Approximate values from a learned model for materials that may not exist (not simulated directly).

ML-r2SCAN+rVV10 predicts that cesium tetrathioantimonate (Cs3SbS4) in No. 62 has a minimum lattice thermal conductivity of 0.285 W/(m·K).